ML estimates:

ML-r2SCAN run on orthorhombic Cs3TeI(130) slab [Cmcm, orthorhombic] finished: E_vac − E_VBM = 3.34 eV